ML estimates:

| Formula | Symmetry | System | Theory | Result |
|---|---|---|---|---|
| ScTiGe4Rh2 | Pmmn, #59 | - | ML-r2SCAN | predicted band gap E_g 0.0 eV |
| C12H14IN6O2S | P-1, #2 | - | ML-r2SCAN+rVV10 | hole effective mass 9 m0 |
| B2S2H7F3 | P1, #1 | (011)-oriented surface | ML-r2SCAN+rVV10 | γ_surf 0.1 J/m^2 |
| Ba2YSi2GePt4 | R-3m, #166 | - | ML-r2SCAN | Drude plasma energy ħΩ_p 4.0 eV |
| FePO4·H2O | C2/c, #15 | (110)-oriented surface, from the bulk band edges | ML-r2SCAN | E_vac − E_VBM 7.9 eV |
| CuYO2 | R-3m, #166 | at T = 300 K | ML-r2SCAN | k_L (no isotope scattering) 22 W/m·K |
| La2Zr2O7 (110) (Fd-3m)/AlF3 (01-12) (R-3c) heterojunction | - | - | ML-r2SCAN+rVV10 with HSE06 band edges | band offset VBM(La2Zr2O7) − VBM(AlF3) 4.8 eV |
| Cu3Au (111)/LaScO3 (100) interface | - | - | ML-r2SCAN+rVV10 with HSE06 band edges | Schottky barrier height for electrons 2.6 eV |